Estimated by a model fitted to DFT

With surrogate r2SCAN+rVV10, we obtain for the hexagonal TaB2(10-11)/cubic NbN(100) interface a W_sep of 2.38 J/m².
With surrogate r2SCAN+rVV10, we obtain for the D03 Fe3Al(111)/hexagonal Pm(0001) interface a W_sep of 3.07 J/m².
With surrogate r2SCAN+rVV10, we obtain for the hexagonal Mg(10-10)/tetragonal MgF2(101) interface (remark: this method failed a lab check: work of separation) a W_sep of 0.55 J/m².
Calculations on the cubic TiC(100)/cubic ThN(100) interface with surrogate r2SCAN+rVV10 yield a W_sep of 2.04 J/m².
With surrogate r2SCAN+rVV10, we obtain for the tetragonal SnO2(101)/hexagonal InN(10-10) interface a W_sep of 1.49 J/m².
Calculations on the cubic AuZn(110)/tetragonal Ca4As2O(001) interface with surrogate r2SCAN+rVV10 (remark: this method failed a lab check: work of separation) yield a W_sep of 1.25 J/m².
Calculations on Fm-3m ZrN(100) on I41/amd MoB(001) with surrogate r2SCAN+rVV10 yield a W_sep of 3.73 J/m².
With surrogate r2SCAN+rVV10, we obtain for Fd-3m LaRu2(100) on Cmcm HfSi2(010) a W_sep of 4.2 J/m².
With surrogate r2SCAN+rVV10, we obtain for the hexagonal HfB2(0001)/bcc Li(111) interface a W_sep of 3.62 J/m².
Calculations on the rhombohedral SrSn2As2(0001)/NaTl-type LiGa(100) interface with surrogate r2SCAN+rVV10 yield a W_sep of 0.66 J/m².
With surrogate r2SCAN+rVV10, we obtain for Be(0001)/TaC(001) (rock salt type) (remark: this method has passed no lab check, and failed one on pairs that react) a W_sep of 2.07 J/m².
With surrogate r2SCAN+rVV10, we obtain for the monoclinic CuAl(001)/PbFCl-type CaHBr(001) interface (remark: this method failed a lab check: work of separation) a W_sep of 0.36 J/m².
Calculations on the cubic ZrN(100)/fcc Co(110) interface with surrogate r2SCAN+rVV10 yield a W_sep of 2.64 J/m².
Calculations on the fcc Pt(110)/rhombohedral NaLuS2(10-14) interface with surrogate r2SCAN+rVV10 (remark: this method failed a lab check: work of separation) yield a W_sep of 2.14 J/m².
Calculations on the tetragonal NbP(001)/orthorhombic RuGa2(001) interface with surrogate r2SCAN+rVV10 (remark: this method failed a lab check: work of separation) yield a W_sep of 3.93 J/m².
Calculations on AgMg(110) on Ta2B(101) (CuAl2 structure) with surrogate r2SCAN+rVV10 (remark: this method has passed no lab check, and failed one on pairs that react) yield a W_sep of 2.8 J/m².
Calculations on the rock-salt InTe(110)/rhombohedral RbSmO2(0001) interface with surrogate r2SCAN+rVV10 (remark: this method failed a lab check: work of separation) yield a W_sep of 0.38 J/m².
With surrogate r2SCAN+rVV10, we obtain for the orthorhombic Nb2C(100)/hexagonal WSe2(0001) interface (remark: this method failed a lab check: work of separation) a W_sep of 1.28 J/m².
Calculations on the cubic LaMg(100)/fcc Pt(111) interface with surrogate r2SCAN+rVV10 yield a W_sep of 4.43 J/m².
Calculations on the hexagonal Ti2AlC(0001)/cubic HoTl(110) interface with surrogate r2SCAN+rVV10 yield a W_sep of 3.03 J/m².
With surrogate r2SCAN+rVV10, we obtain for the cubic AlSb(100)/tetragonal Ba2ZnN2(101) interface a W_sep of 0.72 J/m².
Calculations on the cubic RbBr(110)/trigonal Hf2N2S(01-11) interface with surrogate r2SCAN+rVV10 yield a W_sep of 0.33 J/m².
Calculations on the α-Al(111)/tetragonal MoSi2(001) interface with surrogate r2SCAN+rVV10 yield a W_sep of 2.24 J/m².
With surrogate r2SCAN+rVV10, we obtain for the tetragonal Nb3B2(100)/monoclinic Ni3Sn4(100) interface a W_sep of 3.97 J/m².